Neural-network predictions for possibly hypothetical materials.

With ML-r²SCAN, we obtain for the (103) surface of ZrZnGe [P4/nmm] a workfunction of 4.27 eV.
With ML-r2SCAN+rVV10 with HSE06 band edges, we obtain for the cubic PbSe(110)/rock-salt MgO(100) heterojunction, fit 2 a valence band discontinuity ΔE_v (positive if higher in the film) of 1.90 eV.
Calculations on InYCaBaTe4 [P2/m] with ML-r²SCAN yield a total (electronic + ionic) dielectric constant of 20.3.
With ML-HSE, we obtain for Co on Sc's site in K2NaSc4C2Cl7 [Pna21] (remark: further charges may be stable) a trap level E_t − E_v (0/-1) of 0.88 eV.
With ML-r2SCAN+rVV10 with HSE06 band edges, we obtain for the rhombohedral NaTmS2(0001)/orthorhombic K2S3(010) heterojunction (remark: 4f levels left out) a valence band discontinuity ΔE_v (positive if higher in the film) of -0.40 eV.
With ML-r²SCAN, we obtain for V3Cu on amorphous ZrO2 (remark: a learned potential made the glass) a work per unit area to separate the interface without relaxation of 3.09 J/m².
Calculations on Co10Mg4Ra6Fr5F45 [R3m] with ML-HSE yield a clamped-ion dielectric permittivity ε(∞) of 2.40.
With ML-RPBE, we obtain for a (010)-oriented surface of magnesium gold germanide (MgAu3Ge) [P-1] a N adsorption energy (RPBE) of 1.34 eV.
With ML-HSE, we obtain for silicon monoxide [R-3] a predicted bandgap of 1.53 eV.
With ML-r²SCAN, we obtain for the neutral oxygen vacancy (VO) in Sm2SnGeO7 [P4122] (oxygen chemical potential at its upper limit) a formation enthalpy of 4.38 eV.
Calculations on Ac4O4Se3 [P2] with ML-r²SCAN yield an average lattice thermal conductivity κ_L at room temperature without isotope scattering (Boltzmann transport equation, r2SCAN) of 3.4 W/(m K).
Calculations on Rh(111)/MgTiO3(0001) with ML-r2SCAN+rVV10 with HSE06 band edges yield an electron Schottky barrier of 2.28 eV.
With an ML model of a dielectric-dependent hybrid + spin-orbit coupling, we obtain for a LaInO3/SrZrO3 heterostructure, strained to Ba0.5Pb0.5TiO3 (001) (remark: this method failed a lab check) a valence band discontinuity ΔE_v (positive if higher in the first layer) of 0.75 eV.
Calculations on the Pd2Sn3V6Br18Cl6(021) surface [P2221] with ML-r²SCAN yield a γ_surf of 0.11 J/m².
Calculations on intermetallic Fe3Hf2Zr3 [Immm] with ML-r²SCAN yield a plasma frequency ω_p of 3.34 eV.
Calculations on the (101) surface of MoN2 [C2/m] with ML-r²SCAN yield a r²SCAN adsorption energy of O of 0.86 eV.